In place of calculations or measurements, all entries below give a machine-learned model's estimate of what the named method would yield. Some random noise has been added.

The best-site segregation energy (interface minus semiconductor interior) for the H_i defect located at the SiGe(100)/gallium boundary (remark: an idealized interface), according to ML-predicted r2SCAN, is -0.99 eV.
[ML-predicted HSE06] The binding energy of the complex for neutral pair from neutral constituents (positive if bound) for the Ni_i-F_P associate in GaP is about 1.44 eV.
[ML-predicted r2SCAN] The best-site segregation energy (interface minus semiconductor interior) for a substitutional B atom at the SiGe(100) face beneath a layer of Ir2Si (remark: an idealized interface) is -0.2 eV.
Turning to a defect pair of an interstitial Zr atom and a Bi substitutional on Ge in zinc-blende SiGe (F-43m, ordered alloy), the ML-predicted HSE06 complex binding energy (neutral defects, isolated defects minus complex) amounts to 0.6 eV.
For Ru replacing N next to interstitial N (Ru_N–Nᵢ) in sinoite (Si₂N₂O), the association energy (neutral defects, positive means attraction) expected from ML-predicted HSE06 is 3.77 eV.
